Estimates from a network trained on simulations (not simulated directly).

ML-r2SCAN with HSE06's shift run on Sn₀.₈₇Mg₀.₁₃O₁.₈₇ glass (remark: a learned potential made the glass; this method failed a lab check) finished: predicted optical band gap Eg from the Tauc plot = 2.33 eV
ML-r2SCAN with HSE06's shift run on Si₀.₉Hf₀.₀₇Ge₀.₀₃O₂ glass (remark: a learned potential made the glass; this method failed a lab check) finished: predicted optical band gap Eg from the Tauc plot = 6.72 eV
ML-r2SCAN with HSE06's shift run on Ga₀.₂₈Sb₀.₁₉Se₀.₅₃ glass (remark: a learned potential made the glass; this method failed a lab check) finished: predicted optical band gap Eg from the Tauc plot = 1.28 eV
ML-r2SCAN with HSE06's shift run on amorphous B56Ta28Si16 oxide (remark: a learned potential made the glass; this method failed a lab check) finished: predicted optical band gap Eg from the Tauc plot = 5.22 eV